Output of a DFT surrogate (not simulated directly)

With ML-r2SCAN+rVV10, we obtain for Sn6NaSe8 (Fm-3m) a shear modulus of 21.7 GPa. Calculations on Si₈RuPt₉S₆ (P2/m) with ML-r²SCAN yield a shear modulus of 66 GPa. With ML-r2SCAN+rVV10, we obtain for CsSc2BiTe2Se3 (Imm2) a shear modulus of 18.1 GPa. Calculations on Ba₂ZrTaMnAs₄ (Pmc2₁) with ML-r²SCAN yield a shear modulus of 31.8 GPa. With ML-r²SCAN, we obtain for PtN₈Zn₇Si₁₆P₃₂ (I4̄) a shear modulus of 72 GPa. Calculations on Mn₃Cu₃Ir₄Pt₄W₂ (I4/mmm) with ML-r²SCAN yield a shear modulus of 106 GPa. With ML-r²SCAN, we obtain for the scandium copper antimonide Sc₅CuSb₂ (I4/mcm) a shear modulus of 40.1 GPa. Calculations on the vanadium antimonide V₃Sb₂ (P2/m) with ML-r²SCAN yield a shear modulus of 48.2 GPa. Calculations on the zirconium ruthenium carbide ZrRuC (P31m) with ML-r²SCAN yield a shear modulus of 101 GPa. With ML-r²SCAN, we obtain for the cesium hafnium bismuth selenide Cs₄Hf₇BiSe₁₆ (P6̄) a shear modulus of 14.2 GPa. With ML-r²SCAN, we obtain for Sc2SiN2 (R-3m) a shear modulus of 102 GPa. With ML-r²SCAN, we obtain for Y7Sc4AsN12 (P1) a shear modulus of 107 GPa. Calculations on the strontium vanadium titanium oxide Sr₃VTi₂O₉ (P3̄m1) with ML-r²SCAN yield a shear modulus of 120 GPa. With ML-r2SCAN+rVV10, we obtain for Sb₂SiSe₇ (P2₁) a shear modulus of 9.7 GPa. With ML-r²SCAN, we obtain for MgAl₃SbP₄ (C2/c) a shear modulus of 39.6 GPa. Calculations on the lanthanum aluminum silicide La₃AlSi₂ (Cmcm) with ML-r2SCAN+rVV10 yield a shear modulus of 38.8 GPa. With ML-r²SCAN, we obtain for the barium magnesium platinum silicide BaMg₂PtSi (I4mm) a shear modulus of 28.8 GPa. With ML-PBEsol, we obtain for TiC₂N₄ (I4/mmm) a shear modulus of 37.1 GPa. With ML-r²SCAN, we obtain for intermetallic LiPd₄Au (C2/m) a shear modulus of 45.0 GPa. Calculations on ordered Sn₂SbSe₁.₅S₁.₅ (P1) with ML-r²SCAN yield a shear modulus of 11.9 GPa. Calculations on Ag₉B₃Ir₄Pd₂S₂₀ (C2) with ML-r2SCAN+rVV10 yield a shear modulus of 22.9 GPa. With ML-r²SCAN, we obtain for intermetallic AuZn₂Sn (P4/m) a shear modulus of 13.0 GPa. With ML-r²SCAN, we obtain for Ba₂HfP₂N₆ (R3̄m) a shear modulus of 71 GPa. With ML-r²SCAN, we obtain for intermetallic Gd₂Co₂Zn (Immm) a shear modulus of 27.3 GPa.